Estimates from a network trained on simulations for known or invented materials

Compound; Symmetry; Theory; Static dielectric constant
AcMgAgAs2; C2/c; ML-r2SCAN and r2SCAN+rVV10; 22.4
Ra₃Ti₂Mn₅Co₃O₂₄; #2; ML-r2SCAN+U and HSE06; 15.1
K₂SiF₆ (potassium fluorosilicate); #225; ML-r2SCAN meta-GGA; 4.76
Rb4MgF6; R-3c; ML-r2SCAN and r2SCAN+rVV10; 6.01
La₂MoN₄; #143; ML-r2SCANh; 21.2
LaGeAsO₆; #149; ML-r2SCAN meta-GGA; 14.5
YInGe2O7; P21/c; ML-r2SCAN+U and HSE06; 10.3
Zn₃BeO₄; #121; ML-r2SCANh; 8.3